amorphous Zr-Ge-Ti-Nb-O (cation ratio Zr:Ge:Ti:Nb = 51:23:14:12) by ML-r2SCAN with HSE06's shift (remark: a learned potential made the glass; this method failed a lab check) -> predicted Tauc gap 4.45 eV
Cr1 F9 Hf1 Ni1 [P2/c] by ML-r2SCAN+U and HSE06 -> static permittivity 6.01